Estimated by a model fitted to DFT

TaSe3(10-2) (P21/m)/Au(110) (Fm-3m) interface by ML-predicted r2SCAN+rVV10 => ideal work of separation (W_sep) 0.93 J/m2
La4Ti3O12(0001) (R-3)/BaBr2(001) (Pnma) interface by ML-predicted r2SCAN+rVV10 => ideal work of separation (W_sep) 0.56 J/m2
GeS(100) (Pnma)/ZnTe(100) (F-43m) interface by ML-predicted r2SCAN+rVV10 => ideal work of separation (W_sep) 0.39 J/m2
NbAs(001) (I41md)/K2MgH4(001) (I4/mmm) interface by ML-predicted r2SCAN+rVV10 (remark: this method failed a lab check: work of separation) => ideal work of separation (W_sep) 0.45 J/m2